Estimates, from a fitted model

# ML-estimated energy gap [electronvolts]; ML-estimated Debye θ [K]
Li0.2Tl0.8GaTe2 | 1.02 150
GaSb0.86As0.14 | 0.64 280
Sb1.99Bi0.01Te3 | 0.23 160
ErNiI5 | 1.79 120
BaCe2Se4 | 1.89 220
EuSb3O9 | 3.26 430
GeCa2S4 | 2.96 310
Pd2Se3O8 | 2.37 220
YPd0.9Au0.1Sb | 0.25 270
AgGaSnSe4 | 1.57 190
K5Ni2LaF10 | 3.09 330
Na6CdBr8 (Fm-3m) | 5.04 180
La2CdPt0.95Pd0.05O6 | 2.03 330
Ba3Sb2 | 0.81 160
Ag4B2Se5 | 1.81 160
Rb3V4.5P0.5O14 | 2.24 340
BaMn(SiO3)2 | 4.53 420
BiPrTeSe2 | 0.30 180
Cs0.97K0.03 | 3.46 41
Ba4Te7 | 1.33 160
Ca3LaO3Sb (P63/mmc) | 1.87 360
Ce0.7Sm0.3O1.9 (Fm-3m) | 3.15 430
GdK3Fe4Se6O27 | 2.33 330
CsLiTe | 3.06 160